Estimated by a model fitted to DFT

According to ML-estimated HSE06, As on O's site next to interstitial Cr in monoclinic HfO2 [P21/c] (remark: shallow levels aren't counted) has an E(6+/8+) - E$_{VBM}$ of 1.16 eV.
According to surrogate HSE06, the complex formed by arsenic at the silicon position and interstitial sodium in 4H-SiC [P6$_3$mc] has a pair binding energy (Fermi level at the conduction band minimum, energy released on pairing) of 0.35 eV.